Approximate values from a learned model

Calculations on Cd2In2Ga4As3AuS7 [I-42m, #121] with ML-DFT-HSE06 yield an estimated band gap of 1.05 eV.
With ML-r²SCANh, we obtain for magnesium metatitanate [Pmc21, #26] (remark: without LO-TO splitting) a top zone-centre optical mode of 805 1/cm.